Machine-learning estimates, not calculations

According to ML-estimated HSE, interstitial phosphorus diffusion in 3C-carborundum in F-43m (net charge +5) has a migration barrier of 3.7 eV.
At the surrogate HSE level, Be on Si's site next to interstitial Si in diamond cubic Si in Fd-3m shows an association energy ((Be(Si)-Si(i))[+] from Be(Si)[2−] + Si(i)[2+] + h⁺, positive if bound) of 3.23 eV.
According to ML-predicted r²SCAN, diffusion of the Re(In)-V(In) complex in zinc-blende indium monophosphide in F-43m (singly positive) has a migration barrier of 2.26 eV.
According to ML-estimated r²SCAN, K migration by the interstitial mechanism in ZrO2 in P42/nmc (tetragonal, charge +1) has a migration barrier of 1.66 eV.
According to ML-predicted HSE, the bismuth–sodium complex (Bi(Ge)–Na(i)) in diamond-cubic germanium has an association energy (neutral defects, positive if bound) of 0.08 eV.
According to ML-estimated HSE, the fluorine–magnesium complex (F(P)–Mg(Ga)) in zinc-blende gallium monophosphide has an association energy ((F(P)-Mg(Ga))[+] from F(P)[2+] + Mg(Ga)[−], positive if bound) of 1.65 eV.
According to surrogate HSE, the iron–titanium complex (Fe(Ga)–Ti(Ga)) in beta-gallium sesquioxide has an association energy ((Fe(Ga)-Ti(Ga))[−] from Fe(Ga)[−] + Ti(Ga)[0], positive if bound) of 0.04 eV.
At the surrogate r²SCAN level, Ca migration by the vacancy mechanism in Sc2O3 in Ia-3 (bixbyite, on Sc's site, paired with a vacancy of Sc, charge -4) shows a migration barrier of 2.61 eV.
At the ML-predicted HSE level, the niobium–vacancy complex (Nb(Zn)–V(Zn)) in wurtzite zinc monoxide shows an association energy ((Nb(Zn)-V(Zn))[2+] from Nb(Zn)[3+] + V(Zn)[−], positive if bound) of 2.22 eV.
At the ML-estimated HSE level, the aluminum–sulfur complex (Al(In)–S(O)) in cubic diindium trioxide (remark: shallow levels aren't counted) shows a transition level (2+/4+) above E_v of 1.01 eV.
At the ML-estimated HSE level, the potassium–zirconium complex (K(i)–Zr(i)) in zircon-type ZrSiO4 (remark: shallow levels aren't counted) shows a triple donor level (2+/3+) below E_c of 1.88 eV.
At the estimated HSE level, the silver–hafnium complex (Ag(Ti)–Hf(Sr)) in tetragonal strontium titanium trioxide in I4/mcm shows an association energy (Fermi level at the conduction band minimum, positive if bound) of 0.29 eV.
At the ML-predicted HSE level, Cl on As's site next to Hf on Ga's site in zinc-blende GaAs in F-43m (remark: shallow levels aren't counted) shows a donor level (0/+) above E_v of 1.25 eV.
At the ML-predicted HSE level, the niobium–fluorine complex (Nb(B)–F(i)) in cubic boron monoarsenide (remark: shallow levels aren't counted) shows a donor level (0/+) above E_v of 0.96 eV.
At the estimated HSE level, S on O's site next to Sr on Al's site in alpha-Al2O3 in R-3c (remark: shallow levels aren't counted) shows a transition level (+/3+) below E_c of 6.55 eV.
At the estimated HSE level, the magnesium–vacancy complex (Mg(Si)–V(Si)) in α-quartz silicon(IV) oxide (remark: shallow levels aren't counted) shows a transition level (4−/2−) above E_v of 5.88 eV.